All results below come from a machine-learned surrogate that estimates what the named method would give; none is a calculation or measurement. Some random noise has been added.

In the case of substitutional carbon where Ag meets Ge(001) (remark: an idealized interface), the interface segregation energy from surrogate r²SCAN is 0.1 eV.
We consider substitutional boron on the Si site placed at the HfGe2-on-Si(110) interface (remark: an idealized interface), for which the surrogate r²SCAN interface segregation energy is -1.2 eV.
For reference, the surrogate r²SCAN segregation energy (minimum dopant energy over interface sites minus its energy within the semiconductor) for fluorine at an interstitial site at the interface of Si(110) with an overlayer of Ga (remark: an idealized interface) is -1.4 eV.
The surrogate r²SCAN result for the interface segregation energy (lowest-energy interface site minus semiconductor bulk site) of the Cr3Si (A15)/SiGe(001) heterointerface hosting the boron-on-Si substitution (remark: an idealized interface) is -1.5 eV.
For reference, the surrogate r²SCAN interfacial segregation energy (energy at the preferred interface site, taking the semiconductor interior as zero) for one zirconium atom in an interstitial position at the Ir2Si (Co2Si type)/Si(110) interface (remark: an idealized interface) is -4.0 eV.
With the surrogate r²SCAN functional, the segregation energy per atom (most stable interface position minus a position inside the semiconductor) for the H_i defect at the boundary between Ge(110) and a film of Sr5Ge3 (remark: an idealized interface) works out to -1.23 eV.
With surrogate r²SCAN, the best-site segregation energy (interface minus semiconductor interior) for zinc occupying one Si site sitting between the W film and the SiGe(110) surface (remark: an idealized interface) is -0.88 eV.
